Learned estimates of DFT results for real and hypothetical materials (not first-principles results):

With ML-r²SCAN, we obtain for amorphous 53TiO2–27SrO–20SiO2 (mol%) (remark: a learned potential made the glass) an estimated E_gap (incl. tail states) of 3.25 eV.
With ML-r2SCAN+rVV10, we obtain for amorphous 49SrO–34HfO2–17TiO2 (mol%) (remark: a learned potential made the glass) a ρ of 5.91 g/cm^3.
With ML-r2SCAN+rVV10, we obtain for SrGeS2 in Pmn2_1 an estimated band gap of 1.32 eV.
With ML-HSE, we obtain for Ra at the S position in silver tantalum sulfide Ag3TaS4 in P-43m (remark: further charges may be stable) a transition level ε(0/-) measured from the VBM of 2.34 eV.
With ML-r2SCAN+rVV10, we obtain for the (111) facet of rhodium vanadium oxide RhVO4 in Cmcm a valence band maximum below the vacuum level of 6.51 eV.
Calculations on the dilute limit of Ag doping in Rh in P6_3/mmc with ML-r2SCAN+rVV10 yield an E_sol relative to the pure solute element of 1.07 eV.
Calculations on the GaAsP (P content 87.5%)–Al0.375Ga0.625As0.625P0.375 heterointerface, strained to GaAs (001) with ML-HSE06 + SOC (remark: this method failed a lab check) yield a VBM of GaAs0.125P0.875 relative to Al0.375Ga0.625As0.625P0.375 of 0.10 eV.
With ML-r²SCAN, we obtain for the gadolinium gallium oxide GdGaO3 in P6_3/mmc a static k value of 19.8.